Crystal	Space group	System	Method	Remark	Result
In3Zn5Be26Sc3S42	Cm, no. 8	-	ML-r²SCAN	-	mh* 2.2 m_0
Mg10Be2Cd3Se15	Fddd	Cd on Se's site, in the growth that favours it most	ML-r²SCAN+rVV10 with HSE06 band edges	further charges may be stable	formation energy with the Fermi level at midgap 2.2 eV
La2O3(0001) [P-3m1]/HfZrO4(102) [P2_1] [ferroelectric hafnia (210)] interface, lattice match 3	-	-	ML-r²SCAN+rVV10 with HSE06 band edges	-	ΔEv (film relative to the substrate) 0.4 eV
As7Ge42Te51 glass	-	-	ML-r²SCAN+D3	a learned potential made the glass	E_form 0.1 eV atom⁻¹